Output of a DFT surrogate for real and hypothetical materials

When ZrGa2 on a β-Ga2O3(100) substrate is calculated with ML-r²SCAN, the interface energy is -0.43 J/m².